Rough figures, taken from calculations and perturbed at random

Mg on the Si site paired with a C vacancy defect in 4H-silicon carbide was studied in approximate HSE06, where its pairing energy (isolated defects minus complex) for (Mg_{Si}–v_{C})^0 formed from Mg_{Si}^2- + v_{C}^2+ equals 3.26 eV.

Within approximate HSE06, Hf on the Al site paired with La on the Al site in corundum (alumina) is found to have a pairing energy (isolated defects minus complex) for (Hf_{Al}–La_{Al})^2+ formed from Hf_{Al}^+ + La_{Al}^+ of 0.4 eV.

Pt on a lattice site paired with Sn on a lattice site in silicon-I was studied in approximate HSE06, where its pairing energy (isolated defects minus complex) for (Pt_{Si}–Sn_{Si})^2+ formed from Pt_{Si}^2+ + Sn_{Si}^0 equals 0.77 eV.

Within approximate HSE06, Zn on Ga's site next to interstitial H in zinc-blende GaAs (F-43m) is found to have a pairing energy (isolated defects minus complex) for neutral pair from neutral constituents of 2.39 eV.

Within approximate HSE06, F on O's site next to a vacancy of Ga in β-Ga2O3 (C2/m) (remark: the host may rearrange around v_Ga(-2); v_Ga can rearrange into a lower defect) is found to have a pairing energy (isolated defects minus complex) for (F_{O}–v_{Ga})^- formed from F_{O}^+ + v_{Ga}^2- of 2.14 eV.

Within approximate HSE06, Sb on the Sn site paired with Sb on the Sn site in rutile tin dioxide (#136) is found to have a pairing energy (isolated defects minus complex) for EF at the CBM of -0.37 eV.

C on the N site paired with Ga on the Al site in wurtzite aluminum nitride (#186) was studied in approximate HSE06, where its pairing energy (isolated defects minus complex) for (C_{N}–Ga_{Al})^- formed from C_{N}^- + Ga_{Al}^0 equals 0.62 eV.

Within approximate HSE06, C on O's site next to interstitial H in HfZrO4 (Pc) (an ordered alloy) is found to have a pairing energy (isolated defects minus complex) for (C_{O}–H_{i})^+ formed from C_{O}^0 + H_{i}^+ of 1.11 eV.